Compound, Symmetry, Theory, Remark, Result
Li12Nb4O15(O2), Pm, ML-r²SCAN, -, estimated band-gap energy 3.12 eV
GeAuIn, F-43m, ML-HSE06, -, estimated band-gap energy 0.00 eV
rhombohedral Ti17S20(10-17) surface, "R3m, rhombohedral", ML-RPBE, -, RPBE-calculated sulfur adsorption energy ΔE_S* -2.15 eV
"In0.3125Al0.6875As0.375Sb0.625–Al0.0625Ga0.9375As heterointerface, pseudomorphic on InP(001)", -, ML-HSE06 + spin-orbit coupling, this method failed a lab check, barrier height for electrons going from In0.3125Al0.6875As0.375Sb0.625 to Al0.0625Ga0.9375As -0.70 eV